formula, space group, theory, result
La₃Sc₇O₁₄, "P1, triclinic", ML-r2SCAN, bulk modulus 159 GPa
boron oxide (01−11) with a tungsten(110) overlayer, -, ML-r2SCAN+rVV10 with HSE06 band edges, electron barrier 3.37 eV